Formula; Symmetry; System; Theory; Remark; Result
Cs2MgU2Zn6; C2/m; -; ML-r²SCAN+rVV10; -; free-carrier plasma frequency 1.95 eV
Si0.09375Ge0.90625/Si0.1875Ge0.8125 heterostructure, (110) orientation, at the in-plane lattice constant of Si0.75Ge0.25; -; -; ML-HSE06+SOC; this method failed a lab check; barrier height for holes going from the first layer to the second layer 0.11 eV
triclinic CdSr2TeO6; No. 1; (-111) surface; ML-r2SCAN; -; ionization potential (IP) 5.73 eV
orthorhombic GaCo3; No. 63; -; ML-r2SCAN; -; free-carrier plasma frequency 5.90 eV